## Sb–InAlAs2(001) interface
ML-DFT-r2SCAN results
energy per unit interface area: 0.6 J/m^2

## VKO3 (space group C2/c, No. 15)
ML-DD-r²SCANH results
predicted energy gap: 6.7 eV

## Lu2Ge2O7 (space group P-1, No. 2), Ge_Lu
ML-DD-RSH-CAM results
remark: further charges may be stable
ε(-/0) − Ev: 4.7 eV

## HgSn2Al2Ge2As7 (space group P42mc, No. 105)
ML-r²SCAN+rVV10 results
modulus of elasticity in shear: 25 GPa

## WO8P2 (space group C2/m, No. 12), Nb_W
ML-r²SCAN+rVV10 with HSE06 band edges results
remark: further charges may be stable
ε(-/0) − Ev: 1.4 eV

## single-layer TiS3 on a Ru(0001) electrode
ML-r²SCAN+rVV10 results
work of adhesion W_adh for rigid separation: 3.0 J/m^2

## WSi2(101) contact on Ge2Sb2Te5(0001)
ML-r²SCAN+rVV10 with HSE06 band edges results
remark: this method failed a lab check
electron Schottky barrier: 0.1 eV

## Pt3Au (space group Pm-3m, No. 221), Au–Pt exchange defect, charge: 0
ML-DFT-r2SCAN results
formation energy of a pair of neighbouring anti-site defects: 0.3 eV

## Sn4ZrGeO12 (space group C2/m, No. 12), temperature: 300
ML-DFT-r2SCAN results
direction-averaged phonon thermal conductivity of the isotopically pure crystal at 300 K from the Boltzmann transport equation with r2SCAN: 23 W/m·K

## Al2Ga2BaSe7 (space group Pmn21, No. 31), Se_i, growth conditions most conducive to defect formation
ML-r²SCAN with HSE06 band edges results
remark: further charges may be stable
formation energy (EF = Eg/2): 1.1 eV

## RhCa3N4 (space group Immm, No. 71)
ML-DFT-r2SCAN results
heat of formation: -0.7 eV/atom

## Cd2SiS4 (space group I-42m, No. 121)
ML-DFT-r2SCAN results
electronic contribution to the dielectric constant from r2SCAN: 4.9